ML-r2SCAN gives thorium germanate (ThGeO4) (space group P21/c, #14) an electronic permittivity of 4.01.